Learned estimates of DFT results for real and hypothetical materials (not calculations).

At the ML-r²SCAN level, a (100) slab of tetragonal ordered CdTe0.2S0.8 [I-4m2, #119] shows a surface formation energy of 0.4 J/m2.
According to ML-r²SCAN, a solid solution of oxygen in copper at a temperature of 650 K has a free energy of grain boundary segregation of -0.8 eV.